Q: What does ML-r2SCAN with HSE06 band edges give for ScRh3 on ZnO(0001) (remark: this method failed a lab check)?
A: The n-type SBH is -0.55 eV.